Surrogate-model predictions

Crystal, Method, Remark, Interfacial work of separation [J m-2]
TaB2(0001) on TiAl3(112), estimated r2SCAN+rVV10, -, 4.35
P63/mcm Hf5Ge3(10-10) on Fd-3m LaPt2(110), estimated r2SCAN+rVV10, -, 3.5
P63/mmc Nb2GaC(0001) on Fd-3m ScNi2(111), estimated r2SCAN+rVV10, -, 4.79
La(111) on ZrSiO4(100) (zircon structure), estimated r2SCAN+rVV10, this method failed a lab check: a work of adhesion's change between two substrates, 1.56
Ag2SO4(001) on SrCO3(100), estimated r2SCAN+rVV10, -, 0.8
Cmcm TaB(010) on P42/nmc Nb4O5(100), estimated r2SCAN+rVV10, -, 5.09
VB2(10-12) on AcH2(110), estimated r2SCAN+rVV10, -, 1.86
Ce(001)/VC(110) stack, estimated r2SCAN+rVV10, "this method has passed no lab check, and failed one on pairs that react", 4.47
Ni(111) on Nb4AlC3(0001), estimated r2SCAN+rVV10, -, 5.09
Ag3Sn(100) on InGaO3(0001), estimated r2SCAN+rVV10, this method failed a lab check: work of separation, 0.75
TiAl(101) on LiF(100), estimated r2SCAN+rVV10, this method failed a lab check: work of separation, 0.56
P63/mmc Ru(10-11) on Fm-3m Co2MnGa(100), estimated r2SCAN+rVV10, -, 5.66